At the ML-DFT-r2SCAN level, Mg2ScIn3Pt3Au3 (R-3m) shows an E_f of -0.67 eV/atom.
At the ML-r2SCAN+rVV10 with HSE06 band edges level, RbTmS2(10-11) [R-3m] covered by MoO2(010) [P21/c] (remark: this method failed a lab check; 4f levels left out) shows a barrier height ΦBn of 2.03 eV.
According to ML-r2SCAN+rVV10 with HSE06 band edges, R-3m Bi2Se3(0001) on P-31m CdAs2O6(10-10) has an Ev(Bi2Se3) - Ev(CdAs2O6) of 4.01 eV.
According to ML-DFT-r2SCAN, the (31-42) surface of Hf12As13 (R-3) has a vacuum work function of 3.99 eV.